These calculated values have been blurred a little, so none is exact

Formula; System; Method; Remark; Result
monoclinic hafnium oxide; titanium–strontium defect pair (Ti(Hf)–Sr(Hf)); approximate HSE06; -; Eb (Sr(Hf)^2- + Ti(Hf)^- ⇌ (Sr(Hf)–Ti(Hf))^3-, isolated defects minus complex) -0.48 eV
beta-silicon nitride; phosphorus–hafnium defect pair (P(Si)–Hf(Si)); approximate HSE06; "some electrons of Hf_Si–P_Si(-5) may be the host's own; Hf_Si–P_Si(-5) may not be converged; some electrons of Hf_Si(-2) may be the host's own; some electrons of P_Si(-3) may be the host's own"; Eb (Hf(Si)^2- + P(Si)^3- ⇌ (Hf(Si)–P(Si))^5-, isolated defects minus complex) 0.7 eV